ML-r2SCAN+U predicts that a (001)-oriented Ni₉O₁₀ surface in P-42₁m has an ionization potential of 5.27 eV. ML-r²SCAN predicts that a (001)-oriented SnCu₂CaS₄ surface in I-42m has an ionization potential of 5.49 eV. ML-r²SCAN predicts that a (01-12)-oriented WNi₃O₆ surface in R-3 has an ionization potential of 5.78 eV. ML-r²SCAN gives the (11-23) surface of LiZnVO4 in R-3 an ionization potential of 6.98 eV. ML-r2SCAN+rVV10 gives a (0001)-oriented TmCsS₂ surface in R-3m (remark: 4f levels left out) an ionization potential of 1.74 eV. ML-r²SCAN predicts that a (310)-oriented Ag₂BeGeSe₄ surface in I-42m has an ionization potential of 5.64 eV. ML-r²SCAN predicts that a (001)-oriented SnGdKO₄ surface in P-42₁m has an ionization potential of 3.79 eV. ML-r2SCAN+rVV10 gives a (10-17)-oriented Al₄HgP₄Se surface in R3m an ionization potential of 5.68 eV. ML-r2SCAN+rVV10 gives a (001)-oriented HfGa₂S₅ surface in C2/m an ionization potential of 6.62 eV. ML-r²SCAN gives a (112)-oriented CoPbK₂O₄ surface in I-4 an ionization potential of 3.88 eV. ML-r2SCAN+D4 predicts that the (010) surface of TiGeSe4 in Cmc21 has an ionization potential of 5.21 eV. ML-r²SCAN gives a (310)-oriented Ga₃MgGeN₅ surface in C222₁ an ionization potential of 5.44 eV.